Approximate values from a learned model for real and hypothetical materials (not calculations).

ML-r2SCAN+rVV10 with HSE06 band edges run on TlAgTe (100)/Cu2O (111) heterojunction finished: conduction band offset E_c(TlAgTe) − E_c(Cu2O) = -0.70 eV
ML-r2SCAN+rVV10 run on PtS (110) on a rhombohedral BaTiO3 (11-20) substrate finished: interface dipole potential = 1.62 eV
ML-DFT (r2SCAN) run on YAl3Se2O4 in R-3m finished: elastic modulus = 116 GPa
ML-DFT (r2SCAN) run on YMg4Ag in Pmma, no. 51 finished: C11 = 62 GPa
ML-DFT (r2SCAN) run on Mg12Ge2Se5S15 in P-43m, no. 215, 300 K finished: κ_L at 100 nm grain size = 2.35 W/(m·K)
ML-DFT (r2SCAN) run on VFe3Ni3Rh in P6_3/mmc, no. 194 finished: E(lowest non-FM order) − E(FM) = 10 meV per magnetic atom
ML-DFT (r2SCAN) run on Li3MgZn2SbAs2 in P-1, no. 2 finished: mean sound speed = 3.14 km s⁻¹
ML-DFT (r2SCAN) run on ZrTi2Ru3 in Cmmm finished: ρ = 8.82 g/cm^3
ML-r2SCAN+rVV10 run on Pd2Si (10-10) on a Ti3AlN (100) substrate finished: Φ(Pd2Si) − Φ(Ti3AlN) = 0.74 eV
ML-r2SCAN+rVV10 run on C19H12Sr2O2 in C222_1, no. 20 finished: density-of-states mass of conduction electrons = 3.6 m_e
ML-DFT (r2SCAN) run on K3TeO3F3 in Pc, no. 7 finished: spacing of the two lowest CBs = 1.00 eV
ML-DFT (r2SCAN) run on Mn2CdGe2 in Pmma finished: C12 = 36 GPa
ML-DFT (r2SCAN) run on Zn2TcW3Au4 in I4/mmm finished: plasma frequency along the direction where it is lowest = 2.75 eV
ML-DFT (r2SCAN) run on K4Ru(NO2)6 in R-3, no. 148 finished: conduction-band effective mass parallel to the ab plane = 10.2 m_e
ML-r2SCANh, of the electrons alone, at long wavelengths run on K2BaF4 in I41/amd finished: refraction index = 1.410
ML-r2SCAN+rVV10 run on amorphous 75SiO2-25Ta2O5 (mol%) (remark: a learned potential made the glass) finished: avg. bond length = 1.769 Å